Output of a DFT surrogate for known or invented materials

an ML model of the study of a defect (r²SCAN+rVV10, against HSE06's band edges) run on Ba₃Zn₂O₅ (P6₃/m), Cl dopant on an O site (Cl_O) (remark: further charges may be stable) finished: defect formation energy at mid-gap under the most favorable growth conditions = 1.0 eV
ML-HSE run on lead(II) zirconate (Pbam) finished: static relative permittivity = 111
ML-r²SCAN+rVV10 with HSE06 band edges run on Fm-3m Pt(110) on Ibam Ba2ZnAs2(110), fit 2 (remark: this method failed a lab check) finished: n-SBH = 0.5 eV
ML-r²SCAN run on molybdenum dioxydifluoride (R3c) finished: average electron effective mass = 3 m_0
an ML model of a learned potential run on amorphous Ti65Ta27As8 oxide finished: specific mass = 5.0 g/cc
ML-HSE run on ScAl₂N₃ (Cmc2₁), O dopant on a N site (O_N) (remark: further charges may be stable) finished: (+1/0) level relative to the valence band maximum = 3.8 eV
ML-r²SCAN+rVV10 run on Sr₈GaAs₅SCl₂ (I4̄) finished: average electron effective mass = 0.4 m_0
an ML model of the study of adsorption in HSE06 (starting from r²SCAN's structures) run on Rh₂Nb (Pnma), (010) slab finished: HSE06 adsorption energy of S = -2.6 eV
ML-r²SCAN run on CuS deposited on Si(110), with segregated Ag finished: interface energy E_int = 0.4 J/m2
ML-r²SCAN+rVV10 run on orthorhombic LaFeO₃(100)/orthorhombic La₂TiO₅(001) interface (remark: this method failed a lab check) finished: work of separation = 1.7 J/m2
ML-r²SCAN+rVV10 run on Im-3m W(111) on Ibam SiS2(010) (remark: this method failed a lab check) finished: work of separation = 1.8 J/m2
ML-r²SCAN+rVV10 run on RbAgTe (P6₃/mmc), (202̄1) slab finished: surface formation energy = 0.4 J/m2
ML-r²SCAN+rVV10 run on BaNi4As3 (P4/mmm) finished: predicted bandgap = 0.0 eV
ML-r²SCAN run on Na2SnSi3O9 (P4/n) finished: average electron effective mass = 0.5 m_0
ML-GGA-PBEsol run on NbVB2 (Cmcm) finished: bulk modulus B_0 = 283 GPa
ML-r²SCAN+D4 run on Rh₉Cu₂Ge₄F₂₄ (P3̄), (0001) slab finished: surface formation energy = 0.1 J/m2